ML estimates for materials that may not exist (not first-principles results)

ML-r2SCAN with HSE06 band edges gives substitutional Se on the S site in Ag2ZnSnS4 (space group I-4, #82) (in the growth environment that most promotes this defect) (remark: further charges may be stable) a formation energy with the Fermi level at midgap of 0.17 eV.
ML-r2SCAN+rVV10 with HSE06 band edges predicts that substitutional Ti on the Cd site in Ag2CdSiTeSe3 (space group Cm, #8) (in the growth environment that most promotes this defect) (remark: further charges may be stable) has a formation energy with the Fermi level at midgap of 1.36 eV.